Neural-network predictions for possibly hypothetical materials:

formula  space group  system  theory  surface energy [J/m2]
monoclinic Sb  C2/m  (22-1) surface plane  ML-r²SCAN+rVV10  0.34